Output of a DFT surrogate for materials that may not exist (not calculations).

Within ML-HSE06 + SOC, AlAs/In$_{0.5}$Ga$_{0.5}$As, coherently strained to (001)-oriented GaSb (remark: this method failed a lab check) is found to have a band offset VBM(first layer) − VBM(second layer) of -0.36 eV.